compound	space group	system	theory	remark	result
Ba3Ca9Hf4O20	C2	at 300 K	ML-r²SCAN	-	frequency below which heat is carried (90%) 220 cm-1
orthorhombic Y<sub>2</sub>InAl	#38	-	ML-r²SCAN	-	unscreened plasma energy of free electrons 3.29 eV
Rb2SeF8	P-3m1	-	ML-r²SCAN shifted to the HSE06 gap	-	Abbe number 62.7
orthorhombic Y<sub>3</sub>Ni<sub>4</sub>Zn<sub>4</sub>	#71	-	ML-r²SCAN	-	daylight through a 10 nm film 23.2 %
triclinic Sc<sub>17</sub>TiMo<sub>3</sub>O<sub>36</sub>	#1	-	ML-r²SCAN	-	distance to the next conduction band of its spin 0.02 eV
orthorhombic TlV<sub>2</sub>SbO<sub>8</sub>	#62	-	ML-r²SCAN	-	formation energy with spin-orbit coupling -2.04 eV/atom
rhombohedral Nb<sub>2</sub>Ni<sub>3</sub>Ba<sub>2</sub>	#160	-	ML-r²SCAN	-	isochoric specific heat at 298 K 0.260 J/(g K)
monoclinic In<sub>31</sub>Sb<sub>29</sub>O	#8	-	ML-r²SCAN	-	density 5.67 g/cm³
orthorhombic Np<sub>2</sub>Se<sub>3</sub>	#62	-	ML-r²SCAN+rVV10	-	predicted band gap with spin-orbit coupling 0.11 eV
orthorhombic CuAlTeSe	#24	-	ML-r²SCAN+rVV10	-	vibrational free energy (600 K) -167 meV/atom
Ti-terminated CaTiO<sub>3</sub>(010)–Au(111) interface	-	-	ML-r²SCAN+rVV10	this method failed a lab check	work of adhesion (at most twice the metal's surface energy) 0.83 J/m²
cubic Ti<sub>6</sub>TlInTe<sub>2</sub>	#221	v<sub>Te</sub><sup>0</sup>, Te-rich conditions	ML-r²SCAN	-	change of net moment 0.10 μB